Provenance: each value below was estimated by a machine-learned model emulating the named method, and none was calculated or measured. Some random noise has been added.

This section concerns an interface between GdSi and Si(110) containing Be at a site normally held by Si (remark: an idealized interface), whose best-site segregation energy (interface minus semiconductor interior) in ML-estimated r2SCAN is about -1.9 eV.
For the segregation energy (negative when the best interface site is more stable than a site inside the semiconductor) of the Cu_i defect at the interface of YRh2 on Si(100) (remark: an idealized interface), ML-estimated r2SCAN yields about -1.6 eV.
Based on ML-estimated r2SCAN, the dopant segregation energy for a single Mn interstitial at the interface of NbAu2 on Si(100) (remark: an idealized interface) is estimated at -1.7 eV.
The ML-estimated r2SCAN value of the segregation energy (minimum dopant energy over interface sites minus its energy within the semiconductor) for N at a site normally held by Si at the interface of Y3Si5 (AlB2 type with ordered vacancies) on SiGe(100) (remark: an idealized interface) is -2.60 eV.
Using ML-estimated r2SCAN, we find that the segregation energy per dopant atom for one Ag atom in an interstitial position located at the Si(110)/MoNi3 boundary (remark: an idealized interface) is -1.6 eV.
Based on ML-estimated r2SCAN, the interfacial dopant segregation energy for an interstitial W atom located at the Si(100)/a-Sc0.9Hf0.1O1.55 boundary (remark: an idealized interface; a learned potential made the glass) is estimated at 0.0 eV.
The ML-estimated r2SCAN value of the dopant segregation energy for the Li interstitial at the interface that Ge(111) forms with Al (remark: an idealized interface) is -0.5 eV.
In the ML-estimated r2SCAN description of Cr at an interstitial site at an interface site in the TaMoN (relaxed from COD 1525430)/Si(100) stack (remark: an idealized interface), the energy of segregation (dopant at the optimal interface site minus dopant in the semiconductor) is about -2.4 eV.
The ML-estimated r2SCAN functional places the segregation energy (energy change on moving the dopant from inside the semiconductor to its most stable interface site) for Bi occupying one Ge site at the buried interface of a-La0.6Al0.4O1.5-covered Ge(100) (remark: an idealized interface; a learned potential made the glass) at about -0.76 eV.
Using ML-estimated r2SCAN, we find that the segregation energy (dopant energy at the best interface site minus that inside the semiconductor) for an interstitial Mn atom placed at the PdGe (MnP type)-on-Si(100) interface (remark: an idealized interface) is about -1.3 eV.
[ML-estimated r2SCAN] The segregation energy per atom (most stable interface position minus a position inside the semiconductor) for an extra C atom between lattice sites at the boundary between Si(111) and a film of PtIn2 (remark: an idealized interface) is about -2.0 eV.
Modelling one vanadium atom in an interstitial position placed at the Er3Si5-on-Ge(110) interface (remark: an idealized interface) with ML-estimated r2SCAN, one finds that the segregation energy (minimum dopant energy over interface sites minus its energy within the semiconductor) is about -3.2 eV.
